# A fitted model's guesses

Task: estimate the ML model of the study of adsorption in HSE06 (starting from r2SCAN's structures) result for the (1-21) surface of Ba3Ca3Ti2In2Si4 in P1.
Answer: H adsorption energy (HSE06) -0.8 eV

Q: What does ML-r2SCAN give for a-Ge39Te32Sn29 (remark: a learned potential made the glass)?
A: The static dielectric constant is 38.

Task: estimate the ML-r2SCAN+rVV10 result for Al6(C3H8As6)F20·2H2O in Fmm2.
Answer: estimated band-gap energy 3.8 eV

Task: estimate the ML-HSE06+D3 result for Mg4ZnTe5 in I-4.
Answer: formation energy per atom -0.9 eV atom⁻¹

Q: What does ML-r2SCAN give for a-Ge14Sb15S66Se5 (remark: a learned potential made the glass)?
A: The static dielectric constant is 10.

Task: estimate the ML-r2SCAN+U result for ZnNiBr4 in I41md (at T = 300 K).
Answer: kL (no isotope scattering) 1.7 W/m·K

Task: estimate the ML-r2SCAN result for a crystalline NbTi/HfO2 stack, with 4.5 O/nm² at the interface (remark: a learned potential made the glass).
Answer: unrelaxed W_sep 3.4 J/m^2

Task: estimate the ML-r2SCAN+rVV10 result for amorphous Ni19Se81 (remark: a learned potential made the glass).
Answer: volumetric mass density 4.5 g/cm³

Q: What does ML-r2SCAN give for ordered Ga0.75Al0.25N in P-43m?
A: The orientation-averaged linear expansion coefficient α(300 K) is 4 ppm/K.

Task: estimate the ML-r2SCAN result for Ca3Ni2Si4 in R3.
Answer: rigidity modulus 45 GPa

Task: estimate the ML-r2SCAN+rVV10 result for a film of Ba4Ta2O9(10-10) on CaMg2As2(0001) (remark: this method failed a lab check).
Answer: work of separation per unit area 0.8 J/m^2

Task: estimate the ML-r2SCAN result for CaY2O4 in Fd-3m (at T = 300 K).
Answer: kL (no isotope scattering) 16 W/m·K

Q: What does ML-r2SCAN give for the (112) surface of Hf3Mn2Ga in P4/mmm?
A: The work function φ is 4.2 eV.

Q: What does ML-r2SCAN+rVV10 give for amorphous 74Ta2O5-26Nb2O5 (mol%) (remark: a learned potential made the glass)?
A: The Young's modulus E is 84 GPa.

Task: estimate the ML-r2SCAN result for the (031) surface plane of Fe2Zn5Ge in Pbam.
Answer: surface formation energy 1.1 J/m^2

Task: estimate the ML-r2SCAN+U result for Fr2PuBr6 in P-3m1.
Answer: estimated band-gap energy 1.3 eV